Estimates from a network trained on simulations for real and hypothetical materials:

ML-r²SCAN+rVV10 run on P42/mnm GeO2(110) on Pm-3m TiTc(110) (remark: this method failed a lab check) finished: work of separation = 2.78 J/m²